Rough figures, taken from calculations and perturbed at random

approximate HSE06 run on AlN, Si dopant on an Al site paired with a Hf dopant on an Al site (Si(Al)–Hf(Al)) finished: transition level above valence band (0/-1) = 4.9 eV